Values estimated by a neural network for possibly hypothetical materials:

ML-r2SCAN with HSE06 band edges gives VPt3 on O-terminated diamond(001) (remark: this method failed a lab check) a ΦBn of 3.16 eV.
ML-r2SCAN with HSE06 band edges gives a Sc3Si5/c-BN(001) Schottky contact (remark: this method failed a lab check) a ΦBn of 3.20 eV.
ML-r2SCAN with HSE06 band edges predicts that a PtPb4/AlGaN2(000-1) Schottky contact (remark: this method failed a lab check) has a ΦBn of 2.88 eV.
ML-r2SCAN with HSE06 band edges gives a Ti3AlC2/ZnSe(110) Schottky contact (remark: this method failed a lab check) a ΦBn of 0.52 eV.